Estimates, from a fitted model

# ML-estimated index of refraction; ML-estimated bulk modulus K [gigapascals]; ML-estimated band gap [electron volts]; ML-estimated Debye temperature [kelvins]; ML-estimated nanoindentation hardness [gigapascals]
Ga₈Zn₃Ba₅Se₂₀ 2.42 36 2.86 215 2.79
Mn₀.₉₇₈Fe₀.₀₁₆Mg₀.₀₀₅₇Co₀.₀₀₀₃CO₃ 1.77 110 4.68 525 2.41
CaLa₀.₉₇Y₀.₀₃CrTiO₆ 2.27 160 2.22 558 10.1
GdNb2BrO6 2.19 100 3.06 355 5.5
Be₂GeS₄ 2.33 71 3.13 449 5.2
Cr₂NaRb₃O₈ 1.75 31 2.94 271 2.03
Ga₀.₂Fe₁.₈O₃ 2.58 210 2.26 571 8.6
SrI (F4̄3m) 1.72 21 1.38 141 0.59
GaLiSi₃O₈ 1.57 76 7.39 547 8.4
Na3Ni2SiBrO5 1.68 66 3.66 386 3.61
ZrAlCsO₄ 1.76 70 5.79 381 7.1
PH₄Br 1.78 13 5.27 246 1.14
CuLi₂H₄ 1.92 34 2.28 499 2.66
CrH4(AgO)2 2.19 42 2.02 269 2.10
Ba0.1Sr0.9Tm2O4 1.94 130 5.42 400 7.4
CaH4O2F2 1.45 38 8.40 410 1.46
Al₅Pr₃O₁₂ 1.89 170 5.70 619 15.1
BeBa₂Se₃ (F4̄3m) 2.33 45 3.06 219 2.20
Tb₀.₉₆Dy₀.₀₄ScO₃ 2.09 180 5.59 519 9.7
BeGeP₂ 3.10 90 1.83 554 12.0
HfSe₂Br₁₂ 2.28 10 2.49 118 0.68
Y₃Ge₃Bi₄B₃O₂₁ 2.07 120 3.60 397 7.5
PtZr₃Ba₃O₁₁ 2.15 150 2.80 445 9.9
CoK₂N₄O₈ 1.68 32 2.49 284 1.42
As₈Pb₉O₂₁ 2.20 36 3.21 215 1.72
MnNa₄Br₆ 1.68 20 4.63 191 0.424
CsFeCeO4 2.11 69 2.14 310 5.7
La₂CsBr₇ (Pnma) 1.87 20 5.37 149 0.67
CdH6Br2N2 1.74 21 4.30 226 0.85
Nd₃Co₃P₂PtO₁₅ 1.95 120 2.54 394 6.9
PtNa₂F₆ 1.50 34 3.20 271 1.94
SrCl₂O₆ 1.56 29 7.41 269 1.27